Approximate values from a learned model for real and hypothetical materials:

At the ML-r2SCAN+U+rVV10 and HSE06 level, Ni(NO3)2·2H2O [P21/c] shows a static εr of 4.77. At the ML-r2SCAN level, amorphous Al65Fe18Sr17 oxide (remark: a learned potential made the glass) shows a dielectric constant κ (static) of 9.9.